Estimates, from a fitted model

ML-estimated forbidden gap [electron volts]
CdInSbSe0.9S0.1 | 0.61
Al3InSb4 | 1.45
KYbO2 | 4.47
Mn7 Se12 Si1 | 1.37
Ba5In2Te8 | 1.50
Rb1 Se18 Tb9 Zn4 | 1.93
Li2MgSiS4 | 4.24
Nb1.9Ta0.1Sn2O7 | 2.46
Ti$_{0.1}$Mn$_{0.9}$O | 3.42
Ba2 Ga1 Ho1 Se5 | 2.17
Ge$_{2.4}$Ti$_{0.6}$Tb$_{3}$O$_{10.5}$ | 3.77
K$_{0.99}$Rb$_{0.01}$Ca$_{2}$Nb$_{3}$O$_{10}$ (No. 11) | 3.51
Cs3 Na1 Se8 Sn3 | 2.13
Bi$_{1.99}$Ca$_{0.01}$Se$_{3}$ | 0.32
TiMg0.4Ni0.6O3 | 2.66
Bi$_{1.94}$Si$_{0.06}$Se$_{3}$ | 0.52
Ba$_{2}$V$_{2}$Zn$_{0.96}$Co$_{0.04}$O$_{8}$ | 2.56
PbLa$_{0.7}$Bi$_{0.3}$O$_{2}$I | 2.60
Ca$_{0.4}$Sr$_{1.6}$Bi$_{2}$O$_{2}$Te$_{3}$ | 0.86
Al1 Li3 S3 | 4.50
Y$_{0.4}$Yb$_{0.6}$N (No. 225) | 2.06
CsSr0.99Ba0.01PS4 | 3.93
B1 Be2 F2 Li1 O3 | 8.81
Ca2 Fe1 Nb1 O6 | 2.05
Cu1 F2 Se6 Y1 | 1.39
Bi12 Ca3 Pb2 S23 | 0.97
CrOPSe2 | 1.17
B$_{0.02}$S$_{3}$Sb$_{1.98}$ | 1.72
Bi1 Co1 Ti1 | 0.77
CeIn$_{3}$S$_{5.7}$Se$_{0.3}$ | 1.30
Cd3 O15 Pb2 V4 | 2.67
K2CuI3 | 3.85